Within ML-r²SCAN+rVV10, amorphous Si₀.₅₂K₀.₃₉P₀.₀₉O₁.₄₆ (remark: a learned potential made the glass) is found to have a density of 2.3 g/cm³. Within ML-r2SCAN, Y₃NbIn₆GeB₄ (#1) is found to have a formation energy of -0.5 eV/atom. The (10-11) surface of BeAlAsTe (P63mc) (from the bulk band edges) was studied in ML-HSE06, where its ionization energy equals 5.6 eV. Within ML-r²SCAN+rVV10, Ca₄SbPO (#68) (remark: without LO-TO splitting) is found to have a highest zone-center phonon frequency of 448 cm-1.